Wherever a method is named below, the value is a machine-learned estimate of what it would give, not a calculation or measurement. Some random noise has been added.

[estimated HSE06] The pair dissociation energy (energy needed to split the neutral pair into isolated neutral defects) for a complex of an extra Pt atom between lattice sites and the Bi-on-Zr substitution at nearest-neighbour separation in ZrSiO4 is about 2.32 eV.
The estimated HSE06 number for the binding energy of a single C interstitial and P occupying one O site in adjacent positions in the wurtzite BeO lattice (remark: all defects neutral) is 2.7 eV.
The defect-pair binding energy (all species neutral, positive for attraction) obtained with estimated HSE06 for a pair of adjacent defects in zinc-blende ZnTe comprising Au at a site normally held by Zn and Sc at an interstitial site is 2.78 eV.
System: Bi substituting for F next to a single B atom replacing Ca in fluorite CaF2; functional: estimated HSE06; pair dissociation energy (energy needed to split the neutral pair into isolated neutral defects): 6.5 eV.
We consider a single F interstitial as a nearest neighbour of the O interstitial in rutile GeO2 (remark: all defects neutral), for which the estimated HSE06 pair binding energy is 1.38 eV.
Note that the estimated HSE06 binding energy for Cr at an interstitial site and one B atom in an interstitial position in adjacent positions in the α-quartz SiO2 lattice (remark: all defects neutral) is 2.9 eV.
Estimated HSE06 | the first-neighbour pair formed by an interstitial Co atom and H on the Te sublattice in ZnTe (F-43m) | defect binding energy (pair and separate parts all uncharged, positive means bound) | about 2.2 eV
If you need the binding energy (drop in energy from two distant neutral defects to one neutral pair) for Au occupying one Ge site adjacent to Pt occupying one Ge site in rutile GeO2, estimated HSE06 gives 0.55 eV.
Result for the Zr-on-W substitution immediately neighbouring the Au-on-W substitution in bulk 2H-WS2, estimated HSE06 level, pair stabilization energy (energy saved by combining two neutral defects into a neutral complex): 0.70 eV.
In the case of an adsorbed Cl atom directly beside Co on the Mo sublattice in monolayer MoS2, the pair binding energy (energy of the isolated neutral defects minus that of the neutral pair) from estimated HSE06 is about 2.2 eV.
This section concerns a vacant O site directly beside F substituting for O in Hf0.5Zr0.5O2 in hafnia's polar orthorhombic form, with Hf and Zr in alternate (001) planes (remark: all defects neutral), whose pair binding energy in estimated HSE06 is -0.1 eV.
For reference, the estimated HSE06 pairwise binding energy for the Zr-on-Al substitution next to Si on the O sublattice in Al2O3 (R-3c) (remark: all defects neutral) is 3.8 eV.
Estimated HSE06 defect-pair binding energy for substitutional Te on the C site and the V_C defect on neighbouring sites in 4H-SiC (remark: all defects neutral): 2.90 eV.
Estimated HSE06 | P on the Se sublattice paired with one Mo atom in place of a host Zn atom at nearest-neighbour distance in ZnSe (F-43m) | neutral-pair binding energy (positive when the pair is more stable than its separate neutral parts) | about 2.7 eV
